Predictions of a model fitted to DFT for real and hypothetical materials:

We ran ML-r²SCAN+rVV10 with HSE06 band edges on YN(100) (Fm-3m) on SrGd2O4(001) (Pnma) (remark: 4f levels left out) and found that its valence band step from SrGd2O4 to YN is 2.1 eV.

When a Pd2Ga/Ge(100) stack is calculated with ML-r²SCAN, the energy per unit interface area is 0.7 J m⁻².

When NiMnAs2O8 (space group P21/m, monoclinic) is calculated with ML-r²SCAN+U, the electron effective mass m* is 3 m_e.

When a Ca(111)/BeAl2O4(101) stack is calculated with ML-r²SCAN+rVV10 (remark: this method failed a lab check), the separation work is 1.6 J m⁻².

When Ga2La8Sb (space group C2/m, monoclinic) is calculated with ML-r²SCAN, the B_0 is 37 GPa.

We ran ML-r²SCAN on amorphous Co81B10Nb9 (remark: a learned potential made the glass) and found that its mass per unit volume is 8.7 g/cc.

When ZrMgO3 (space group Pbca, orthorhombic) is calculated with ML-r²SCAN, the static dielectric constant is 18.

When Nb3TaK4O8F8 (space group P2/c, monoclinic) is calculated with ML-r²SCANh, the high-frequency dielectric constant ε_∞ is 3.1.

We ran ML-r²SCAN on amorphous SiO2/HfO2 with an oxide layer of 50% Li and 50% Ho (remark: a learned potential made the glass; this method failed a lab check; the HfO2 is largely crystalline) and found that its threshold voltage shift is -0.66 V.

When an amorphous SiO2/HfO2 gate stack with 75% Pb–25% Zr oxide dipole layer is calculated with ML-r²SCAN (remark: a learned potential made the glass; this method failed a lab check; the HfO2 is largely crystalline), the threshold voltage shift is -0.73 V.

When Si0.69Ta0.19Ga0.12O2.035 glass is calculated with ML-r²SCAN+rVV10 (remark: a learned potential made the glass), the mass per unit volume is 3.5 g/cc.

When Cu3KS2(10-14) surface (space group P-3m1, trigonal) is calculated with ML-r²SCAN+rVV10, the valence band maximum below the vacuum level is 4.3 eV.

When Ta2ZnCuO7 (space group Pc, monoclinic) is calculated with ML-r²SCAN+U (remark: without LO-TO splitting), the highest-frequency Γ mode without LO–TO splitting is 892 cm⁻¹.

We ran ML-r²SCAN on NiTb3Ge2 (space group Pnma, orthorhombic) and found that its unscreened plasma frequency is 1.6 eV.

We ran ML-r²SCAN with hybrid band edges on amorphous ZnSiO3 in contact with single-layer WS2 (remark: a learned potential made the glass; this method failed a lab check) and found that its conduction band step from WS2 to ZnSiO3 is 1.3 eV.

We ran ML-r²SCAN on GaIn2Cd12 (space group P1, triclinic) and found that its unscreened plasma frequency is 6.6 eV.

When CrZrMg (space group P4/nmm, tetragonal) is calculated with ML-GGA-PBEsol, the ρ(300 K) is 41 uOhm cm.

When Ti4Au3Sr2(20-21) surface (space group P-62m, hexagonal) is calculated with ML-r²SCAN, the E_surf is 1.0 J m⁻².

When Co0.54Ba0.39W0.07 glass is calculated with ML-r²SCAN (remark: a learned potential made the glass), the formation energy per atom is 0.1 eV atom⁻¹.

When Sr0.58B0.32Hf0.1O1.26 glass is calculated with ML-r²SCAN with HSE06's shift (remark: a learned potential made the glass; this method failed a lab check), the estimated band gap energy by the Tauc method is 5.3 eV.

When Bi2TeSe2 (space group P-3m1, trigonal) is calculated with ML-r²SCAN (remark: without LO-TO splitting), the highest-frequency Γ mode without LO–TO splitting is 164 cm⁻¹.

We ran ML-r²SCAN on Y3RbSiS7 (space group Ama2, orthorhombic) (remark: without LO-TO splitting) and found that its highest-frequency Γ mode without LO–TO splitting is 543 cm⁻¹.

When Ni2Ca3O6 (space group R-3c, rhombohedral) is calculated with ML-r²SCAN+U, the estimated band gap is 1.5 eV.

When ZnF2(110) (P42/mnm) covered by Sc2Se3(001) (Fddd), lattice match 2 is calculated with ML-r²SCAN+rVV10 (remark: this method failed a lab check), the ideal work of separation (W_sep) is 0.8 J m⁻².